Estimates, from a fitted model

Columns: ML-estimated characteristic Debye temperature [kelvin]; ML-estimated hardness [GPa]
strontium cobalt germanide (SrCo₄Ge₁₂), 350 6.8
Ge₃LaPd, 278 3.4
Er-Zr-Ni compound Er₂Zr₆Ni, 197 3.6
erbium iron oxide (Er₃Fe₅O₁₂), 503 11
La-Ga-Ir compound LaGa₂Ir, 219 4.7
NbBAu₂, 249 6.0
aluminum gallium selenide (Al₃Ga₅Se₁₂) (No. 11), 245 3.8
Ti₂BS, 651 11
CuTeWO₇, 383 6.3
YSiRu, 342 8
tantalum tin sulfide (Ta₄SnS₈), 268 5.1
B₄ReY, 666 25
P4132 Al2CW3, 284 12
Cr-Pd compound Cr₅Pd₃ (No. 140), 358 4.6
Er4InCd, 198 2.3
strontium copper ruthenium oxide (SrCu₃Ru₄O₁₂), 495 13